Surrogate-model predictions (not simulated directly)

| Crystal | Theory | Remark | Result |
|---|---|---|---|
| interface of AlP$_{0.0625}$As$_{0.9375}$ with GaSb$_{0.1875}$As$_{0.8125}$, coherently strained to (110)-oriented GaAs | ML-HSE06+SOC | this method failed a lab check | ΔE$_c$ (GaAs$_{0.8125}$Sb$_{0.1875}$ relative to AlAs$_{0.9375}$P$_{0.0625}$) 0.0 eV |
| interface of Al$_{0.25}$In$_{0.75}$As with Ga$_{0.75}$In$_{0.25}$Sb, coherently strained to (001)-oriented In$_{0.1875}$Al$_{0.8125}$As$_{0.1875}$Sb$_{0.8125}$ | ML-HSE06+SOC | this method failed a lab check | ΔE$_c$ (In$_{0.25}$Ga$_{0.75}$Sb relative to In$_{0.75}$Al$_{0.25}$As) 0.5 eV |
| interface of gallium arsenide with Al$_{0.1875}$Ga$_{0.8125}$As$_{0.125}$P$_{0.875}$, coherently strained to (110)-oriented Ge | ML-HSE06+SOC | this method failed a lab check | ΔE$_c$ (Al$_{0.1875}$Ga$_{0.8125}$As$_{0.125}$P$_{0.875}$ relative to GaAs) 0.2 eV |
| interface of gallium arsenide with In$_{0.0625}$Ga$_{0.9375}$As$_{0.5}$Sb$_{0.5}$, coherently strained to (001)-oriented InP | ML-HSE06+SOC | this method failed a lab check | ΔE$_c$ (In$_{0.0625}$Ga$_{0.9375}$As$_{0.5}$Sb$_{0.5}$ relative to GaAs) 0.2 eV |
| interface of Ga$_{0.5}$In$_{0.5}$P with magnesium sulfide, coherently strained to (001)-oriented GaAs | ML-HSE06+SOC | this method failed a lab check | ΔE$_c$ (MgS relative to In$_{0.5}$Ga$_{0.5}$P) 0.5 eV |
| interface of cadmium sulfide with AlSb$_{0.8125}$P$_{0.1875}$, coherently strained to (001)-oriented InP | ML-HSE06+SOC | this method failed a lab check | ΔE$_c$ (AlP$_{0.1875}$Sb$_{0.8125}$ relative to CdS) 0.9 eV |
| interface of Ga$_{0.5}$In$_{0.5}$P with MgTe$_{0.125}$S$_{0.875}$, coherently strained to (110)-oriented GaAs | ML-HSE06+SOC | this method failed a lab check | ΔE$_c$ (MgS$_{0.875}$Te$_{0.125}$ relative to In$_{0.5}$Ga$_{0.5}$P) 0.4 eV |
| interface of In$_{0.1875}$Al$_{0.125}$Ga$_{0.6875}$As$_{0.8125}$P$_{0.1875}$ with Ga$_{0.0625}$Al$_{0.9375}$P, coherently strained to (001)-oriented GaAs$_{0.0625}$P$_{0.9375}$ | ML-HSE06+SOC | this method failed a lab check | ΔE$_c$ (Al$_{0.9375}$Ga$_{0.0625}$P relative to In$_{0.1875}$Al$_{0.125}$Ga$_{0.6875}$As$_{0.8125}$P$_{0.1875}$) -0.4 eV |
| interface of Mg$_{0.375}$Cd$_{0.125}$Zn$_{0.5}$O with Mg$_{0.375}$Cd$_{0.25}$Zn$_{0.375}$O, coherently strained to (0001)-oriented Mg$_{0.1875}$Zn$_{0.8125}$O | ML-HSE06+SOC | this method failed a lab check | ΔE$_c$ (Mg$_{0.375}$Cd$_{0.25}$Zn$_{0.375}$O relative to Mg$_{0.375}$Cd$_{0.125}$Zn$_{0.5}$O) -0.3 eV |
| interface of gallium arsenide with Mg$_{0.875}$Hg$_{0.125}$S, coherently strained to (110)-oriented Ge | ML-HSE06+SOC | this method failed a lab check | ΔE$_c$ (Hg$_{0.125}$Mg$_{0.875}$S relative to GaAs) 0.0 eV |
| interface of InSb$_{0.1875}$P$_{0.8125}$ with InP$_{0.8125}$As$_{0.1875}$, coherently strained to (001)-oriented GaP | ML-HSE06+SOC | this method failed a lab check | ΔE$_c$ (InAs$_{0.1875}$P$_{0.8125}$ relative to InP$_{0.8125}$Sb$_{0.1875}$) 0.1 eV |
| GaAs0.5625P0.4375/In0.25Al0.75As0.3125P0.6875 on GaP(001) | ML-HSE06+SOC | this method failed a lab check | ΔE$_c$ (In$_{0.25}$Al$_{0.75}$As$_{0.3125}$P$_{0.6875}$ relative to GaAs$_{0.5625}$P$_{0.4375}$) -0.5 eV |